Output of a DFT surrogate for materials that may not exist (not first-principles results).

We ran ML-r2SCAN+rVV10 on Ga2SbAs (I-42d) (at 300 K) and found that its isochoric heat capacity per unit volume is 1.54 MJ/(m³ K).
When MnRhIrPt (Pmmm) is calculated with ML-DFT-r2SCAN, the visible light transmittance of a 10 nm film is 12.8 %.